# Approximate values from a learned model

formula  method  remark  Young's modulus [GPa]
melt-quenched amorphous Pb35Si28Te17Se20 (at.%)  ML-r2SCAN+rVV10  a learned potential made the glass  26.1
melt-quenched amorphous Sb23Te6Se71 (at.%)  ML-r2SCAN+rVV10  a learned potential made the glass  17.6
melt-quenched amorphous Sb19Te12Se69 (at.%)  ML-r2SCAN+rVV10  a learned potential made the glass  17.2
melt-quenched amorphous In8Sn5Te7Se80 (at.%)  ML-r2SCAN+rVV10  a learned potential made the glass  17.0
amorphous Ge25Sb15In37Se23  ML-r2SCAN+rVV10  a learned potential made the glass  43.6
amorphous Si53B30Ti9Ba8 oxide  ML-r2SCAN+rVV10  a learned potential made the glass  47.3
amorphous Ti61Si19La11B9 oxide  ML-r2SCAN+rVV10  a learned potential made the glass  95
melt-quenched amorphous Si0.6B0.36Y0.04O0.79N0.673  ML-r2SCAN+rVV10  a learned potential made the glass  114
melt-quenched amorphous Si0.82Sr0.18O1.487N0.222  ML-r2SCAN+rVV10  a learned potential made the glass  77
melt-quenched amorphous (TiO2)0.856(SrO)0.113(Ta2O5)0.031  ML-r2SCAN+rVV10  a learned potential made the glass  110
amorphous Ga55Nb45 oxide  ML-r2SCAN+rVV10  a learned potential made the glass  80
melt-quenched amorphous (SnO2)0.59(Ga2O3)0.156(ZnO)0.15(HfO2)0.104  ML-r2SCAN+rVV10  a learned potential made the glass  128